# Properties predicted by machine learning for real and hypothetical materials

Calculations on ZnNi2F6 (space group #162) with ML-DFT-HSE06 yield a high-frequency relative permittivity of 2.44. With ML-DFT-HSE06, we obtain for Y4Te4SO (space group #1) a high-frequency relative permittivity of 7.49. With ML-r2SCAN+rVV10, we obtain for ScGa2S4 (space group #166) (remark: without LO-TO splitting) a maximum zone-center phonon frequency (no LO-TO splitting) of 398 cm^-1. With ML-DFT-r2SCAN, we obtain for the (010) surface of Pd2Ge (space group Pnma) a workfunction of 4.73 eV.